Calculated results with some random noise added

With approximate HSE06, we obtain for nitrogen at an oxygen site paired with a missing oxygen atom in monoclinic HfO2 (remark: the host may rearrange around N_O–v_O(+7); N_O–v_O(+7) may not be converged; N_O–v_O(+6) may not be converged) a +7/+6 level, VBM-referenced of 0.13 eV.